Task: estimate the ML-r²SCAN+U result for dicesium uranium hexabromide [P-3m1, trigonal].
Answer: zero point energy 14.4 meV/atom